Estimated by a model fitted to DFT

Within ML-estimated HSE06, interstitial Mn next to interstitial O in Hf0.5Zr0.5O2 in hafnia's polar orthorhombic form, with Hf and Zr in alternate (001) planes (remark: shallow levels aren't counted) is found to have a transition level below conduction band (-3/-4) of 0 eV.
Fe on Ge's site next to Y on Ge's site in rutile GeO2 was studied in estimated HSE06 (remark: shallow levels aren't counted), where its transition level above valence band (-1/-2) equals 2.1 eV.
Vanadium migration by the interstitial mechanism in ZrSiO4 (I41/amd) (zircon-type, charge +3) was studied in ML-estimated DFT (r2SCAN), where its migration barrier equals 0.62 eV.
Within ML-HSE06, Nb on Ti's site next to interstitial Cl in anatase TiO2 (I41/amd) is found to have a complex binding energy, Nb_Ti(+1) + Cl_i(0) → Nb_Ti–Cl_i(+1) of 0.01 eV.
Interstitial Cl next to interstitial Cr in diamond cubic Si (Fd-3m) was studied in ML-estimated HSE06 (remark: shallow levels aren't counted), where its (+1/0) level measured from the valence band maximum equals 0.99 eV.
Co at an interstitial site immediately neighbouring the Se_Zn substitutional defect in zinc-blende ZnSe was studied in ML-HSE06, where its E_B (neutral) equals 1.44 eV.
Interstitial Na next to interstitial Ni in orthorhombic Si2N2O was studied in ML-estimated HSE06 (remark: shallow levels aren't counted), where its +2/+1 thermodynamic level (from VBM) equals 1.55 eV.
Within ML-predicted HSE06, the Fe_Si-Sc_Si pair in zircon-type HfSiO4 (remark: shallow levels aren't counted) is found to have a +1/0 charge-state transition energy above the VBM of 0.9 eV.
The first-neighbour pair formed by a single Cr interstitial and the Hf_Al substitutional defect in α-Al2O3 was studied in ML-estimated HSE06 (remark: shallow levels aren't counted), where its -1/-2 thermodynamic level (from VBM) equals 7.83 eV.
Within ML-estimated HSE06, a nearest-neighbor pair of a carbon interstitial and titanium replacing a gallium atom in wurtzite GaN (remark: shallow levels aren't counted) is found to have a thermodynamic 0/-1 level above the valence band of 2.83 eV.
A complex of C on the Hf site and a F interstitial in polar orthorhombic HfO2 was studied in estimated HSE06, where its energy released by the reaction C_Hf(+1) + F_i(0) → C_Hf–F_i(+1) equals 1.23 eV.
F on the Si site paired with a Si vacancy, q = 0 in SiC (4H) was studied in ML-predicted r2SCAN, where its activation energy for migration equals 6.47 eV.
Within surrogate r2SCAN, Se_int in the +6 charge state in Y2O3 (bixbyite) is found to have a hopping barrier for long-range diffusion of 2.65 eV.
Within ML-HSE06, substitutional Ca on the In sublattice next to Si at an In site in zinc-blende InP (F-43m) is found to have a neutral binding energy of 1.76 eV.
The Ta_Ca substitutional defect directly beside substitutional C on the Ca site in alpha-CaF2 was studied in surrogate HSE06, where its association energy for C_Ca(+2) + Ta_Ca(+3) → C_Ca–Ta_Ca(+5) equals -0.66 eV.
Interstitial Be paired with a Co_i interstitial in 2H-WSe2 (P63/mmc) was studied in estimated HSE06 (remark: shallow levels aren't counted), where its transition level below conduction band (+3/+2) equals 1 eV.